According to ML-r²SCAN, the orthorhombic B4NiZr(010) surface (No. 65) has a work function of 4.91 eV.
According to ML-GGA-PBEsol, the rhombohedral HfMoNb4Ti2(10-17) surface (No. 166) has a work function of 3.87 eV.
At the ML-r²SCAN level, the (10-11) surface of Pr3MgZn6Ga3Ni4 (P3) shows a work function of 3.59 eV.
At the ML-r²SCAN level, the orthorhombic Co4Si2Zr(010) surface (No. 58) shows a work function of 4.06 eV.
According to ML-r²SCAN, the hexagonal Al6NiZn2(10-10) surface (No. 189) has a work function of 4.29 eV.
At the ML-r²SCAN+rVV10 level, the cubic BaSb3(221) surface (No. 221) shows a work function of 3.55 eV.
According to ML-r²SCAN, the hexagonal AlH2RhY(11-24) surface (No. 194) has a work function of 3.75 eV.
According to ML-r²SCAN, the cubic Au6LiTi(100) surface (No. 225) has a work function of 4.59 eV.